## orthorhombic Cs2AgYAs2 (Ibam, orthorhombic)
ML-r²SCAN+rVV10 results
E_CB2 − E_CB1: 0.16 eV

## Na2SnCl6 (Fm-3m)
ML-r²SCAN+rVV10 shifted to the HSE06 gap results
lowest photon energy with direct absorption coefficient α_dir ≥ 1 μm⁻¹: 4.37 eV

## orthorhombic ScNiAl4 (Cmcm, orthorhombic)
ML-r²SCAN results
worst-axis ρ_0λ: 36.5 ×10⁻¹⁶ Ω m²

## triclinic TaAlV3As3S4O12 (P-1, triclinic)
ML-r²SCAN+rVV10 shifted to the HSE06 gap results
Δn at 589 nm: 0.36